Estimates for ideal, clean interfaces

At the ML-estimated r2SCAN+rVV10 level, bcc Na(110) grown on cubic InAs(110) (remark: this method failed a lab check: work of separation) shows a work of separation of 1.02 J/m². At the ML-estimated r2SCAN+rVV10 level, cubic LaZn(100) grown on trigonal Ti2O(0001) shows a work of separation of 3.14 J/m². According to ML-estimated r2SCAN+rVV10, Ni(111)/FeB-type TiSi(001) (remark: this method has passed no lab check, and failed one on pairs that react) has a work of separation of 3.85 J/m². At the ML-estimated r2SCAN+rVV10 level, P4/mbm Nb3B2(111) on P63/mmc ZrNi3(10-10) shows a work of separation of 4.9 J/m². At the ML-estimated r2SCAN+rVV10 level, Fe(110) on HfC(110) (rock salt structure) (remark: this method has passed no lab check, and failed one on pairs that react) shows a work of separation of 4.75 J/m². According to ML-estimated r2SCAN+rVV10, tetragonal Mo3B2(100) grown on cubic MgAu(111) has a work of separation of 2.68 J/m². According to ML-estimated r2SCAN+rVV10, P-6m2 TaN(10-10) on P63/mmc Zr3Al3C5(0001) has a work of separation of 3.07 J/m². According to ML-estimated r2SCAN+rVV10, tetragonal Zr2Si(101) grown on orthorhombic CrB(111) has a work of separation of 3.7 J/m². At the ML-estimated r2SCAN+rVV10 level, tetragonal Ba2Nb5O9(001) grown on TiSi2(010) [Fddd] shows a work of separation of 1.23 J/m². At the ML-estimated r2SCAN+rVV10 level, tetragonal W2B(101) grown on tetragonal Mo2B(001) shows a work of separation of 6.08 J/m². According to ML-estimated r2SCAN+rVV10, monoclinic TaSe3(001) grown on cubic Lu2Ti2O7(110) (remark: this method failed a lab check: work of separation) has a work of separation of 0.4 J/m². At the ML-estimated r2SCAN+rVV10 level, rhombohedral BaTiF6(01-12) grown on half-Heusler TmNiSb(110) shows a work of separation of 0.98 J/m². At the ML-estimated r2SCAN+rVV10 level, rhombohedral Sb2Te2Se(0001) grown on monoclinic AlNbO4(001) shows a work of separation of 0.26 J/m². At the ML-estimated r2SCAN+rVV10 level, bcc W(110) grown on fcc Pb(111) shows a work of separation of 2.51 J/m². At the ML-estimated r2SCAN+rVV10 level, Al(001)/TiO2-terminated cubic perovskite-type BaTiO3(001) (remark: this method failed a lab check: a work of adhesion's change between two substrates) shows a work of separation of 1.43 J/m². At the ML-estimated r2SCAN+rVV10 level, hexagonal Zr5Al3C(10-10) grown on tetragonal BaSrTi2O6(100) [perovskite (110)] (remark: this method failed a lab check: work of separation) shows a work of separation of 2.08 J/m².